Predictions of a model fitted to DFT for known or invented materials:

| crystal | method | remark | result |
|---|---|---|---|
| Hf(0001)/ZnTiO₃(0001) | ML-r2SCAN+rVV10 with HSE06 band edges | - | electron injection barrier 0.72 eV |
| a-As₄₈Si₄₆Se₆ | ML-r2SCAN+rVV10 | a learned potential made the glass | gravimetric density 3.79 g/cm3 |